Output of a DFT surrogate for materials that may not exist

With ML-r2SCAN, we obtain for monoclinic V₃Ca₂O₈ (No. 12) a static k value of 24.7.